ML estimates for known or invented materials.

At the ML-r²SCAN+rVV10 level, monolayer PtS2 on ZrTe2 shows a work of adhesion W$_{adh}$ for rigid separation of 0.25 J/m². At the ML-r²SCAN+rVV10 level, PbI$_2$ monolayer in contact with 1T-TaSe$_2$ shows a work of adhesion W$_{adh}$ for rigid separation of 0.21 J/m². According to ML-r²SCAN+rVV10, monolayer PbI2 on RhTe2 has a work of adhesion W$_{adh}$ for rigid separation of 0.21 J/m². According to ML-r²SCAN+rVV10, monolayer PbI2 on Re(0001) has a work of adhesion W$_{adh}$ for rigid separation of 0.68 J/m². At the ML-r²SCAN+rVV10 level, GeS monolayer in contact with AuAl$_2$(111) shows a work of adhesion W$_{adh}$ for rigid separation of 1.24 J/m². According to ML-r²SCAN+rVV10, GeSe monolayer in contact with NbN(100) has a work of adhesion W$_{adh}$ for rigid separation of 1.57 J/m². According to ML-r²SCAN+rVV10, GaTe monolayer in contact with Nb$_2$CS$_2$ has a work of adhesion W$_{adh}$ for rigid separation of 0.27 J/m². According to ML-r²SCAN+rVV10, HfSe$_2$ monolayer in contact with Nb$_2$CS$_2$ has a work of adhesion W$_{adh}$ for rigid separation of 0.28 J/m². At the ML-r²SCAN+rVV10 level, monolayer BiOBr on Ni(100) shows a work of adhesion W$_{adh}$ for rigid separation of 0.70 J/m². According to ML-r²SCAN+rVV10, ZrS$_2$ monolayer in contact with Cr(110) has a work of adhesion W$_{adh}$ for rigid separation of 2.90 J/m². At the ML-r²SCAN+rVV10 level, monolayer GaS on VTe2 shows a work of adhesion W$_{adh}$ for rigid separation of 0.25 J/m². According to ML-r²SCAN+rVV10, InSe monolayer in contact with Mo(111) has a work of adhesion W$_{adh}$ for rigid separation of 4.24 J/m². According to ML-r²SCAN+rVV10, monolayer PtSe2 on Ru(11-20) has a work of adhesion W$_{adh}$ for rigid separation of 3.88 J/m². At the ML-r²SCAN+rVV10 level, PtTe$_2$ monolayer in contact with IrO$_2$(110) shows a work of adhesion W$_{adh}$ for rigid separation of 1.19 J/m². According to ML-r²SCAN+rVV10, α-In$_2$Se$_3$ monolayer (octahedral In down) in contact with Cd(0001) has a work of adhesion W$_{adh}$ for rigid separation of 0.55 J/m². According to ML-r²SCAN+rVV10, GaTe monolayer in contact with MoSi$_2$(110) has a work of adhesion W$_{adh}$ for rigid separation of 0.81 J/m². At the ML-r²SCAN+rVV10 level, phosphorene monolayer in contact with Bi(01$\bar{1}$2) shows a work of adhesion W$_{adh}$ for rigid separation of 0.40 J/m². At the ML-r²SCAN+rVV10 level, MoSSe monolayer (Se side down) in contact with As(01$\bar{1}$2) shows a work of adhesion W$_{adh}$ for rigid separation of 0.38 J/m². According to ML-r²SCAN+rVV10, monolayer HfSe2 on Ir(111) has a work of adhesion W$_{adh}$ for rigid separation of 1.15 J/m². According to ML-r²SCAN+rVV10, WS$_2$ monolayer in contact with Mo(111) has a work of adhesion W$_{adh}$ for rigid separation of 1.58 J/m². At the ML-r²SCAN+rVV10 level, Bi$_2$Se$_3$ monolayer in contact with Mo(100) shows a work of adhesion W$_{adh}$ for rigid separation of 5.15 J/m². At the ML-r²SCAN+rVV10 level, HfS$_2$ monolayer in contact with Al(110) shows a work of adhesion W$_{adh}$ for rigid separation of 0.73 J/m². According to ML-r²SCAN+rVV10, MoTe$_2$ monolayer in contact with Au(110) has a work of adhesion W$_{adh}$ for rigid separation of 0.91 J/m². At the ML-r²SCAN+rVV10 level, PtSe$_2$ monolayer in contact with Pt$_3$Sn(111) shows a work of adhesion W$_{adh}$ for rigid separation of 1.20 J/m².